Estimates for ideal, clean interfaces

[surrogate r²SCAN+rVV10] orthorhombic HfSi(110)/orthorhombic Na2S5(011) junction (remark: this method failed a lab check: work of separation): work per unit area to separate the interface into two free surfaces = 1.8 J m⁻²
[surrogate r²SCAN+rVV10] Fd-3m ZrW2(111) on F-43m CdTe(111)A (remark: this method failed a lab check: work of separation): work per unit area to separate the interface into two free surfaces = 2.2 J m⁻²
[surrogate r²SCAN+rVV10] hexagonal Mg(0001)/orthorhombic Cs2S3(010) junction (remark: this method failed a lab check: work of separation): work per unit area to separate the interface into two free surfaces = 0.3 J m⁻²
[surrogate r²SCAN+rVV10] tetragonal BiOI(001)/cubic ZnTe(110) junction: work per unit area to separate the interface into two free surfaces = 0.2 J m⁻²
[surrogate r²SCAN+rVV10] NiAs-type RhTe(10-10)/cubic NaBr(110) junction (remark: this method failed a lab check: work of separation): work per unit area to separate the interface into two free surfaces = 0.4 J m⁻²
[surrogate r²SCAN+rVV10] TiAl3-type NbGa3(101)/NaCl-type NdSb(100) junction: work per unit area to separate the interface into two free surfaces = 1.5 J m⁻²
[surrogate r²SCAN+rVV10] cubic LaSn3(111)/cubic YPd3(111) junction: work per unit area to separate the interface into two free surfaces = 2.3 J m⁻²
[surrogate r²SCAN+rVV10] monoclinic Nb2Se(100)/tetragonal NbRu(101) junction: work per unit area to separate the interface into two free surfaces = 2.9 J m⁻²
[surrogate r²SCAN+rVV10] Pnnm CaBr2(010) on F-43m AlP(110): work per unit area to separate the interface into two free surfaces = 0.4 J m⁻²
[surrogate r²SCAN+rVV10] cubic Mo3Ga(111)/cubic AuZn(111) junction: work per unit area to separate the interface into two free surfaces = 3.4 J m⁻²
[surrogate r²SCAN+rVV10] Im-3m W(110) on Immm K2PtS2(011) (remark: this method failed a lab check: work of separation): work per unit area to separate the interface into two free surfaces = 1 J m⁻²
[surrogate r²SCAN+rVV10] orthorhombic Fe3Al2Si4(010)/tetragonal InBi(102) junction: work per unit area to separate the interface into two free surfaces = 1.7 J m⁻²
[surrogate r²SCAN+rVV10] hexagonal Zr(10-11)/hexagonal MoTe2(0001) junction (remark: this method failed a lab check: work of separation): work per unit area to separate the interface into two free surfaces = 1.8 J m⁻²
[surrogate r²SCAN+rVV10] cubic GaN(110)/trigonal ZrS2(0001) junction: work per unit area to separate the interface into two free surfaces = 0.4 J m⁻²
[surrogate r²SCAN+rVV10] face-centered cubic Pd(111)/rhombohedral BaTiF6(01-12) junction (remark: this method failed a lab check: work of separation): work per unit area to separate the interface into two free surfaces = 0.5 J m⁻²
[surrogate r²SCAN+rVV10] tetragonal TaAs(001)/cubic NaF(100) junction (remark: this method failed a lab check: work of separation): work per unit area to separate the interface into two free surfaces = 0.5 J m⁻²
[surrogate r²SCAN+rVV10] orthorhombic YGe(111)/α-Ta(110) junction: work per unit area to separate the interface into two free surfaces = 3.3 J m⁻²
[surrogate r²SCAN+rVV10] P63/mmc Be(10-10) on Pna21 BiInO3(110) (remark: this method failed a lab check: work of separation): work per unit area to separate the interface into two free surfaces = 1.9 J m⁻²
[surrogate r²SCAN+rVV10] Pnnm Pd2B(101) on Pm-3m Ba3SnO(110): work per unit area to separate the interface into two free surfaces = 1.5 J m⁻²
[surrogate r²SCAN+rVV10] I-42m Zr3GeO8(001) on R-3m BaTiF6(10-10): work per unit area to separate the interface into two free surfaces = 1.1 J m⁻²
[surrogate r²SCAN+rVV10] cubic HfRu(100)/bct In(110) junction: work per unit area to separate the interface into two free surfaces = 3.7 J m⁻²
[surrogate r²SCAN+rVV10] cubic CuCl(110)/trigonal Sm2O2Se(01-11) junction: work per unit area to separate the interface into two free surfaces = 0.5 J m⁻²
[surrogate r²SCAN+rVV10] P4/mmm TiAlN2(001) [rock salt (100)] on Pm-3m Sc3InN(100): work per unit area to separate the interface into two free surfaces = 2.3 J m⁻²
[surrogate r²SCAN+rVV10] cubic KZnF3(110)/hexagonal InGaO3(11-20) junction: work per unit area to separate the interface into two free surfaces = 1.2 J m⁻²